Neural-network predictions for known or invented materials (not first-principles results).

When Ca$_8$Y$_3$Ir$_{12}$Rh [R-3m] is calculated with ML-r2SCAN, the first-moment Debye temperature is 259 K.

When Ga$_2$AlCrSe$_6$ [R3] is calculated with ML-r2SCAN+U, the first-moment Debye temperature is 323 K.

We ran ML-r2SCAN+rVV10 on Ag$_3$AlTe$_3$ [R-3] and found that its first-moment Debye temperature is 205 K.

We ran ML-r2SCAN on Pt3CrS6 [R-3] and found that its first-moment Debye temperature is 449 K.